Properties predicted by machine learning for possibly hypothetical materials (not simulated directly).

| formula | symmetry | system | method | remark | result |
|---|---|---|---|---|---|
| Ga$_{5}$La$_{5}$MoO$_{18}$Sr | P4mm | - | ML-r2SCAN | - | shear modulus 89 GPa |
| Cu3NiAg3Rh | F-43m | - | ML-r2SCAN | - | plasma frequency 4.49 eV |
| Fm-3m SrF2(110) on Pm-3m SrZrO3(100) | - | - | ML-r²SCAN+rVV10 | this method failed a lab check | work of separation 1.30 J/m² |
| RbPtPaTe3 | Cmcm | - | ML-r²SCAN+rVV10 | - | bulk modulus 30.7 GPa |
| BaHf$_{0.75}$Sn$_{0.25}$O$_{3}$/Ca$_{0.5}$Pb$_{0.5}$Zr$_{0.5}$Sn$_{0.5}$O$_{3}$ heterojunction, coherently strained to (001)-oriented SrTiO$_{3}$ | - | - | an ML model of a dielectric-dependent hybrid + spin-orbit coupling | this method failed a lab check | hole barrier from the first layer into the second -1.43 eV |
| ZrO$_{2}$ with a Pb$_{3}$Ta overlayer | - | - | ML-r2SCAN | a learned potential made the glass | unrelaxed work of separation 0.37 J/m² |
| AlHf$_{2}$Zr | P6$_{3}$/mmc | - | ML-r2SCAN | - | energy of formation -0.22 eV per atom |
| P3121 BeF2(10-11) on F-43m AlP(110) | - | - | ML-r²SCAN+rVV10 | this method failed a lab check | work of separation 0.89 J/m² |
| zinc-blende aluminum antimonide | - | tellurium substituting for antimony (TeSb) | ML-HSE06 | further charges may be stable | transition level above valence band (+1/0) 1.67 eV |
| BCs$_{14}$Ge$_{2}$Na$_{15}$O$_{34}$Th$_{7}$ | P$\bar{1}$ | - | ML-r2SCAN | - | estimated band gap 2.73 eV |
| C10H14CdN8O2 | P-1 | Cd and C on each other's sites, charge: 0 | ML-r2SCAN | - | energy to exchange two nearby atoms 2.97 eV |
| CoScSi$_{3}$ | I4mm | - | ML-r2SCAN | - | plasma frequency 3.89 eV |
| AgEu(SeO4)2·H2O | P21/c | - | ML-r2SCAN | - | energy of formation -1.21 eV per atom |
| GeNaP$_{5}$ | P2$_{1}$/c | phosphorus vacancy defect (VP) | ML-r²SCAN+rVV10 with HSE06 band edges | further charges may be stable | transition level above valence band (0/-1) 0.81 eV |
| bcc molybdenum | - | dilute Cu impurity | ML-r2SCAN | - | heat of solution from its element 1.12 eV |
| Bi$_{2}$O$_{5}$Zn$_{2}$ | Ima2 | bismuth-on-zinc antisite defect (BiZn) | ML-HSE06 | further charges may be stable | transition level above valence band (+1/0) 2.60 eV |
| P-3m1 Ti2O(0001) on I-42m Cu2HgGeS4(110) | - | - | ML-r²SCAN+rVV10 with HSE06 band edges | this method failed a lab check | electron barrier 0.31 eV |
| a-SiO$_{2}$/TiO_x/a-HfO$_{2}$ | - | - | ML-r2SCAN | a learned potential made the glass; this method failed a lab check; the HfO2 is largely crystalline | threshold shift -0.090 V |
| Pd$_{2}$B/H-terminated diamond(110) interface | - | - | ML-r²SCAN with HSE06 band edges | this method failed a lab check | electron barrier 4.83 eV |
| PtTa$_{2}$ | I4/mcm | Pt_Ta + Ta_Pt antisite pair, charge: 0 | ML-r2SCAN | - | energy to exchange two nearby atoms 1.90 eV |
| Al$_{2}$SSn | I$\bar{4}$2d | - | ML-HSE06 with spin-orbit coupling where it matters, averaged at 300 K, over all directions | - | mean hole mass in HSE06 0.70 mₑ |
| MgO$_{8}$Te$_{3}$ | C2/c | - | ML-G0W0 with spin-orbit coupling | - | estimated band gap 4.23 eV |
| amorphous Fe64P16Nb11Si9 | - | - | ML-r2SCAN | a learned potential made the glass; the modulus is about 15% above a fully relaxed glass's | Young's modulus 154 GPa |
| PbUO4 | Pbcm | C on O's site, in the growth that favours it most | ML-r²SCAN with HSE06 band edges | further charges may be stable | formation energy with Fermi level in mid gap 5.27 eV |